Within ML-HSE06 with spin–orbit coupling, In0.25Al0.75N/AlN on ZnO(0001) (remark: this method failed a lab check) is found to have a barrier height for holes going from In$_{0.25}$Al$_{0.75}$N to AlN of 0.18 eV.

Ba3N2 (space group R32) was studied in ML-r²SCAN, where its electronic contribution to the dielectric constant equals 8.9.

Ag$_{2}$Hg$_{2}$CdZn$_{3}$Al$_{2}$Te$_{10}$ (space group C2, No. 5) was studied in ML-r2SCAN+rVV10, where its formation energy from the elements equals -0.39 eV per atom.

Within ML-r²SCAN, the (20-21) facet of Ba$_{3}$Hf$_{3}$MnSnN$_{5}$ (space group P6$_{3}$/m, No. 176) is found to have a vacuum work function of 2.48 eV.

Within ML-r2SCAN with HSE06's shift, amorphous Si-B-Al-O-N (cation ratio Si:B:Al = 72:20:8, N/(N+O) = 0.42) (remark: a learned potential made the glass; this method failed a lab check) is found to have a predicted E$_{g}$ (Tauc) of 5.28 eV.

Within ML-PBE0, Cs$_{2}$Hf$_{7}$O$_{15}$ (space group C2/m, No. 12) is found to have a predicted band gap of 6.64 eV.

Within ML-r²SCAN, amorphous SiO2/HfO2 with an oxide layer of Th, at 10.9×10¹⁴ cations/cm² (remark: a learned potential made the glass; this method failed a lab check; the HfO2 is largely crystalline) is found to have a ΔVt of -0.413 V.

monoclinic NbAs$_{2}$(10-1)/tetragonal Pd$_{4}$Se(001), coincidence cell 4 was studied in ML-r2SCAN+rVV10 (remark: this method failed a lab check), where its interfacial work of separation equals 2.70 J/m².

Within ML-r2SCAN+U, Li5TiCl8 (space group I41/a) is found to have a CBM effective mass of 14.1 m0.

The (311) facet of RhZn$_{7}$ (space group Fm-3m, No. 225) was studied in an ML model of the study of adsorption in HSE06 (starting from r2SCAN+rVV10's structures), where its ΔE_H* (HSE06) equals -0.29 eV.

The (010) surface of MgYCuTe2S (space group Cmcm) (from the bulk band edges) was studied in ML-HSE, where its ionization energy equals 4.69 eV.

Sc2Ge2O7 (space group C2/m) was studied in ML-r2SCAN, quasi-harmonic to first order, where its direction-averaged linear expansion coefficient α$_{L}$(300 K) computed with the r2SCAN functional equals 2.5 ×10⁻⁶ K⁻¹.

CsPTeO$_{5}$ (space group P-1, No. 2) was studied in ML-r2SCAN, quasi-harmonic to first order, where its direction-averaged linear expansion coefficient α$_{L}$(300 K) computed with the r2SCAN functional equals 19.2 ×10⁻⁶ K⁻¹.

Within ML-r2SCAN and HSE06, MgMnB2TeSe4 (space group P212121) is found to have a static dielectric constant of 8.0.

SrMgAg$_{2}$Zn$_{2}$ (space group P-3m1, No. 164) was studied in ML-r²SCAN, where its shear modulus G equals 22.9 GPa.

Within ML-HSE, Mg$_{2}$Fe$_{2}$O$_{5}$ (space group Pbcm, No. 57) is found to have an electronic contribution to the dielectric constant of 4.27.

amorphous In–Ge–Te–Se (17 at.% In, 18 at.% Ge, 50 at.% Te and 15 at.% Se) was studied in ML-r2SCAN+rVV10 (remark: a learned potential made the glass), where its Young's modulus equals 24.2 GPa.

crystalline Cr$_{3}$Mo/HfO$_{2}$ was studied in ML-r²SCAN (remark: a learned potential made the glass; this method failed a lab check), where its Φ$_{m}$,eff equals 3.96 eV.

La4At2O (space group Cmce) was studied in ML-r2SCAN+rVV10, where its compression modulus equals 45.7 GPa.

P4/mmm FePd(101) on P4/nmm NdSF(001) was studied in ML-r2SCAN+rVV10 (remark: this method failed a lab check), where its interfacial work of separation equals 1.60 J/m².

Within an ML model of a dielectric-dependent hybrid with spin–orbit coupling, a β-Al$_{0.5}$In$_{0.5}$GaO$_{3}$/β-(In$_{0.125}$Ga$_{0.875}$)$_{2}$O$_{3}$ heterostructure on a (010) β-Al$_{0.25}$Ga$_{1.75}$O$_{3}$ substrate (remark: this method failed a lab check) is found to have a barrier height for electrons going from β-Al$_{0.5}$In$_{0.5}$GaO$_{3}$ to β-In$_{0.25}$Ga$_{1.75}$O$_{3}$ of -0.11 eV.

Within ML-r²SCAN, Na$_{3}$La$_{2}$AgO$_{8}$ (space group C2/c, No. 15) is found to have an effective hole mass of 5.0 m0.

CdIrAl$_{3}$ (space group I4$_{1}$/amd, No. 141) was studied in ML-revTPSS, where its predicted band gap equals 0.00 eV.

a tetragonal TaAs(001) contact to orthorhombic AlGaN$_{2}$(010) [wurtzite (10-10)] was studied in ML-r2SCAN+rVV10 with HSE06 band edges (remark: this method failed a lab check), where its electron Schottky barrier equals 1.77 eV.

crystalline Ru$_{3}$AlN$_{4}$/HfSiO$_{4}$, interfacial oxygen 7 nm⁻² was studied in ML-r²SCAN (remark: a learned potential made the glass; this method failed a lab check), where its Φ$_{m}$,eff equals 5.61 eV.

Rb2CaIn2Co6S4 (space group I4/mmm) was studied in ML-r²SCAN, where its compression modulus equals 45.4 GPa.

Within ML-r²SCAN, Ba$_{3}$Mg$_{21}$Ru$_{8}$O$_{40}$ (space group C222$_{1}$, No. 20) is found to have a shear modulus G of 79 GPa.

Within ML-r2SCAN+rVV10, B2AsO5 (space group P21) is found to have a predicted band gap of 5.06 eV.

C$_{2}$H$_{3}$InO$_{5}$ (space group I-42d, No. 122) was studied in ML-HSE, where its formation energy from the elements equals -1.10 eV per atom.

Within ML-r²SCAN, PdPb$_{2}$ deposited on CdS(0001) is found to have an interfacial energy of 0.35 J/m².

a cubic CoAl(100) contact to half-Heusler NbFeSb(110), coincidence cell 2 was studied in ML-r2SCAN+rVV10 with HSE06 band edges (remark: this method failed a lab check), where its electron Schottky barrier equals 0.59 eV.

Within ML-r²SCAN, BaMg$_{3}$Si$_{3}$ (space group P1, No. 1) is found to have a shear modulus G of 40.1 GPa.